# Learned estimates of DFT results for known or invented materials (not first-principles results)

We ran ML-r2SCAN+rVV10 on monoclinic Ca₄Mg₈Hg₃S₁₅ (space group Pc) and found that its E_form is -1.55 eV atom⁻¹.
We ran ML-DFT (r2SCAN) on La2Ir4AlV3 (space group P-4m2) and found that its E_form is -0.70 eV atom⁻¹.
We ran ML-HSEsol on RbSbO3 (space group Pm-3m) and found that its E_form is -1.47 eV atom⁻¹.
When Li3BSb2O8 (space group C2/c) is calculated with ML-DFT (r2SCAN), the E_form is -1.99 eV atom⁻¹.